These notes report only estimates from a machine-learned model of what the named methods would give, not calculations or measurements. Some random noise has been added.

Density functional theory with ML-r2SCAN puts the segregation energy per atom (most stable interface position minus a position inside the semiconductor) for As at a site normally held by Si located at the Si(001)/amorphous SnO2 boundary (remark: an idealized interface; a learned potential made the glass) at -1.0 eV.
The ML-r2SCAN value of the segregation energy per atom (most stable interface position minus a position inside the semiconductor) for one C atom in place of a host Si atom where Au (fcc) meets Si(111) (remark: an idealized interface) is -0.52 eV.
Using ML-HSE06, we find that the trap binding energy (last interstitial only, all species neutral, positive if trapped) for the complex formed when an extra Cr atom between lattice sites joins the dopant-decorated vacancy PV in silicon is 3.2 eV.
In this work, the neutral-pair binding energy for a defect pair in Ge (Fd-3m) with Pd at a site normally held by Ge next to a vacant lattice site at the ML-HSE06 level is about 1.3 eV.
ML-r2SCAN impurity-modified work of separation for TiSi-ended Ti5Si3(0001) (Mn5Si3 structure) covered first with 2.8 atoms/nm² of F and then with In(101) (remark: not checked against measurements): about 0.9 J/m².
Property: separation energy per unit area (after relaxation, impurity kept on the side that minimizes the energy); system: Cr(110) on SiO2(101) (α-cristobalite structure) with H at a coverage of 0.55 ML between them (remark: this method failed a lab check: a work of adhesion's change between two substrates); ML-r2SCAN+rVV10 value: about 0.5 J/m2.
Within ML-r2SCAN, the interface segregation energy (referenced to the dopant inside the semiconductor, negative if the best interface site attracts it) for an interstitial N atom located at the Si(001)/Pt3Sn boundary (remark: an idealized interface) comes to -2.4 eV.
For the best-site segregation energy (interface minus semiconductor interior) of In substituting for Si at the interface between Pt2Ga3 and Si(111) (remark: an idealized interface), ML-r2SCAN yields about -1.8 eV.
For interstitial Fe with the Br_O substitutional defect as its nearest neighbour in rutile TiO2, the ML-HSE06 pair binding energy (energy of the isolated neutral defects minus that of the neutral pair) is about -0.4 eV.
Here the pairing energy (isolated neutral defects minus neutral pair, positive if bound) for P on the Ge sublattice directly beside an extra Pd atom between lattice sites in SiGe is given by ML-HSE06 as 0.5 eV.
Our ML-HSE06 estimate of the neutral binding energy (referenced to the two isolated neutral defects, positive if pairing is favoured) for the Si vacancy adjacent to Be at a site normally held by Si in Si is about 1.6 eV.
For an interface between K and Si(111) containing B substituting for Si (remark: an idealized interface), the bulk-to-interface transfer energy (dopant energy at the best interface site minus that in the semiconductor) expected from ML-r2SCAN is -0.1 eV.
Turning to one Mn atom in an interstitial position located at the Si(110)/Pb boundary (remark: an idealized interface), the ML-r2SCAN segregation energy (best interface site versus semiconductor bulk, negative values favour pile-up) amounts to -1.0 eV.
ML-r2SCAN puts the interface segregation energy (lowest-energy interface site minus semiconductor bulk site) for one B atom in place of a host Ge atom at the interface between Ca5Si3 and Ge(001) (remark: an idealized interface) at -0.4 eV.
